Values estimated by a neural network for known or invented materials (not first-principles results)

ML-r2SCAN+U shifted to the HSE06 gap run on Co3CaMn3TiO12 in Pma2 finished: refractive-index anisotropy at 589 nm = 0.184
ML-r2SCAN shifted to the HSE06 gap run on CaBiVO5 in Pbca finished: refractive-index anisotropy at 589 nm = 0.055
ML-r2SCAN shifted to the HSE06 gap run on monoclinic silver gallium selenide in C2/m finished: refractive-index anisotropy at 589 nm = 0.30
ML-r2SCAN+rVV10 shifted to the HSE06 gap run on rhombohedral rubidium lanthanum cerium sulfide (Rb3La3CeS8) in R-3m finished: refractive-index anisotropy at 589 nm = 0.235
ML-r2SCAN shifted to the HSE06 gap run on trigonal YPtAsO6 in P-31m finished: refractive-index anisotropy at 589 nm = 0.148
ML-r2SCAN+U shifted to the HSE06 gap run on rhombohedral barium indium nickel oxide (BaIn2Ni3O7) in R32 finished: refractive-index anisotropy at 589 nm = 0.044
ML-r2SCAN shifted to the HSE06 gap run on monoclinic cesium rhodium sulfide (CsRh5S8) in C2/m finished: refractive-index anisotropy at 589 nm = 0.90
ML-r2SCAN+rVV10 shifted to the HSE06 gap run on triclinic NaAg5SbRh3Se3S7 in P-1 finished: refractive-index anisotropy at 589 nm = 0.45
ML-r2SCAN shifted to the HSE06 gap run on LiAgZrF6 in P-31c finished: refractive-index anisotropy at 589 nm = 0.0139
ML-r2SCAN+rVV10 shifted to the HSE06 gap run on monoclinic Ge5H5AgO4 in P21 finished: refractive-index anisotropy at 589 nm = 0.095
ML-r2SCAN shifted to the HSE06 gap run on BaNi3O4 in Cmmm finished: refractive-index anisotropy at 589 nm = 0.160
ML-r2SCAN+rVV10 shifted to the HSE06 gap run on triclinic Sr2CuO2ICl in P-1 finished: refractive-index anisotropy at 589 nm = 0.41
ML-r2SCAN+rVV10 shifted to the HSE06 gap run on monoclinic barium yttrium sulfide (BaY2S4) in P2/m finished: refractive-index anisotropy at 589 nm = 0.089
ML-r2SCAN+rVV10 shifted to the HSE06 gap run on monoclinic C14H9ClN2 in P21 finished: refractive-index anisotropy at 589 nm = 0.54
ML-r2SCAN+rVV10 shifted to the HSE06 gap run on monoclinic Co(C4H4N2)2(PCN)2 in C2/m finished: refractive-index anisotropy at 589 nm = 0.214
ML-r2SCAN+rVV10 shifted to the HSE06 gap run on triclinic C7H7NS4Si in P-1 finished: refractive-index anisotropy at 589 nm = 0.41
ML-r2SCAN+U shifted to the HSE06 gap run on trigonal KTe(SO4)2 in P-3 finished: refractive-index anisotropy at 589 nm = 0.118
ML-r2SCAN+rVV10 shifted to the HSE06 gap run on C16H17BrO2Ge in Cc finished: refractive-index anisotropy at 589 nm = 0.147
ML-r2SCAN+rVV10 shifted to the HSE06 gap run on SbBr4F in I-4 finished: refractive-index anisotropy at 589 nm = 0.240
ML-r2SCAN shifted to the HSE06 gap run on Ba2MgZnPb2S6 in P-1 finished: refractive-index anisotropy at 589 nm = 0.099
ML-r2SCAN+U shifted to the HSE06 gap run on orthorhombic Fe2(TeO3)F2 in Pnma finished: refractive-index anisotropy at 589 nm = 0.109
ML-r2SCAN shifted to the HSE06 gap run on monoclinic ScAs3O9 in Cc finished: refractive-index anisotropy at 589 nm = 0.0237
ML-r2SCAN shifted to the HSE06 gap run on trigonal lithium dysprosium phosphide (Li3DyP2) in P-3m1 finished: refractive-index anisotropy at 589 nm = 0.179
ML-r2SCAN shifted to the HSE06 gap run on orthorhombic calcium niobium oxide (Ca5Nb4O15) in Pmmn finished: refractive-index anisotropy at 589 nm = 0.067